Estimates, from a fitted model

For each compound: ML-estimated bandgap [eV]; ML-estimated thermal expansion coefficient [10⁻⁶/K]
In0.22Ga0.78P is 2.23 5.3
Ta1.7Ti0.3NiTe5 is 0.03 14.3
Ge0.6Sn0.4S is 1.37 13.4
Ag6BaCs2Pr4Te11 is 1.21 17.6
K6ZnSe4 is 2.76 28.5
Ge2La6MgSe14 is 1.92 11.7
V4.95Cr0.05Se8 is 0.33 13.4
O5Sm2W is 1.00 8.1
CdIn4As3.2Ge0.8S is 0.61 6.9
Ba3S6ScY is 2.59 12.6
Nd6NiS14Sn2 (P63, no. 173) is 1.67 11.4
Al2Cs2Se4Te5Zn is 1.77 22.6
Sn0.6B0.4O2 is 3.93 5.3
Rb0.25Na0.75F is 10.45 32.1
Ga2Ge6Mn3O18 is 3.61 7.0
Mg0.9Cu0.1SiO3 is 4.34 6.6
Mo5O13Yb2 is 0.82 7.4
BiSeCl (bismuth selenochloride) is 1.52 20.4
CsGaGe2S6 is 3.26 14.1
Dy0.8Ca0.2MnO3 is 1.47 8.9
Ge0.2Te0.2Pb0.8S0.8 is 0.94 16.3
BiCo0.3Ni0.7VO5 is 1.85 10.1
SrYAg0.4Cs0.6S3 is 2.87 15.0
AsGe2KMg2S9 is 2.60 15.2